Formula  Theory  n-type Schottky barrier [eV]
V(110) on ZrSiO₄(100) (zircon structure)  ML-r²SCAN+rVV10 with HSE06 band edges  1.76
CuZn(110) on ZrO2-terminated BaZrO₃(001) (cubic perovskite structure)  ML-r²SCAN+rVV10 with HSE06 band edges  1.75
Zn(0001) on PbO(001) (litharge structure)  ML-r²SCAN+rVV10 with HSE06 band edges  0.92
Ru(0001) on NaF(001) (rock salt structure)  ML-r²SCAN+rVV10 with HSE06 band edges  4.35
Ga(010) on Sr-ended SrHfO3(101) (orthorhombic perovskite structure)  ML-r²SCAN+rVV10 with HSE06 band edges  2.05
TiN(001) on CaZrO3(001) (orthorhombic perovskite structure)  ML-r²SCAN+rVV10 with HSE06 band edges  1.17
Ir(001) on GaPO₄(011̄2) (berlinite structure)  ML-r²SCAN+rVV10 with HSE06 band edges  2.81
Nb(110) on LaOBr(001) (matlockite structure)  ML-r²SCAN+rVV10 with HSE06 band edges  1.13
Ga(010) on KMgF₃(110) (cubic perovskite structure)  ML-r²SCAN+rVV10 with HSE06 band edges  3.31
Ba(110) on CuAlO₂(011̄2) (delafossite structure)  ML-r²SCAN+rVV10 with HSE06 band edges  0.90
Ir(111) on BaF2(111) (fluorite structure)  ML-r²SCAN+rVV10 with HSE06 band edges  4.20
Sb(0001) on LaAlO₃(101̄0) (rhombohedral perovskite structure)  ML-r²SCAN+rVV10 with HSE06 band edges  2.23
Ce(001) on CaO(001) (rock salt structure)  ML-r²SCAN+rVV10 with HSE06 band edges  1.14
Rh(111) on ZrO2(100) (polar orthorhombic hafnia structure)  ML-r²SCAN+rVV10 with HSE06 band edges  1.97
Pd(001) on NaF(001) (rock salt structure)  ML-r²SCAN+rVV10 with HSE06 band edges  4.47
Sn(100) on SnO₂(101) (rutile structure)  ML-r²SCAN+rVV10 with HSE06 band edges  -0.24